non-crystalline Ta0.97Al0.03O2.47 was studied in ML-r2SCAN+rVV10 (remark: a learned potential made the glass), where its mass density equals 7.37 g/cm³.

Within ML-r2SCAN+rVV10, non-crystalline Y0.46Si0.38Ti0.11B0.05O1.745 (remark: a learned potential made the glass) is found to have a mass density of 3.96 g/cm³.

Within ML-r2SCAN+rVV10, non-crystalline P9Sb53Te38 (remark: a learned potential made the glass) is found to have a mass density of 5.83 g/cm³.

Within ML-r2SCAN+rVV10, amorphous Hf36Al30Ga22Co12 oxynitride with 59% N (remark: a learned potential made the glass) is found to have a mass density of 6.89 g/cm³.

non-crystalline As2Ge23Se21Te54 was studied in ML-r2SCAN+rVV10 (remark: a learned potential made the glass), where its mass density equals 5.09 g/cm³.

Within ML-r2SCAN+rVV10, non-crystalline P0.85Ta0.15O2.5 (remark: a learned potential made the glass) is found to have a mass density of 3.27 g/cm³.

Pb0.53Ga0.47O1.23 glass was studied in ML-r2SCAN+rVV10 (remark: a learned potential made the glass), where its mass density equals 7.06 g/cm³.

Within ML-r²SCAN, a-B19Co9Fe66Hf6 (remark: a learned potential made the glass) is found to have a mass density of 8.25 g/cm³.

Within ML-r2SCAN+rVV10, non-crystalline Bi0.59Pb0.41O1.295 (remark: a learned potential made the glass) is found to have a mass density of 8.22 g/cm³.

non-crystalline Zr0.74Si0.18Hf0.08OxNy (N/(N+O) = 0.22) was studied in ML-r2SCAN+rVV10 (remark: a learned potential made the glass), where its mass density equals 5.43 g/cm³.

Within ML-r2SCAN+rVV10, non-crystalline Mg0.52Si0.23Ba0.16La0.09OxNy (N/(N+O) = 0.22) (remark: a learned potential made the glass) is found to have a mass density of 3.96 g/cm³.

non-crystalline As23Bi10S16Si51 was studied in ML-r2SCAN+rVV10 (remark: a learned potential made the glass), where its mass density equals 3.69 g/cm³.